# Approximate values from a learned model for possibly hypothetical materials (not simulated directly)

Task: estimate the ML-r2SCAN+U result for ZnSi(O2)F5 (space group Imma, #74).
Answer: effective mass of a hole (m*h) 9.6 mₑ

Q: What does ML-DFT (r2SCAN) give for Y4Cu3B4IrRh8 (space group Cmmm, #65)?
A: The shear modulus is 85 GPa.

Q: What does ML-DFT (r2SCAN) give for K3WNb2O9 (space group P4/mmm, #123)?
A: The formation energy per atom is -2.64 eV atom⁻¹.

Q: What does ML-r2SCAN+rVV10 give for a neutral Se vacancy in Rb3AsSe3 (space group P-1) (Se-rich)?
A: The energy of formation is 1.73 eV.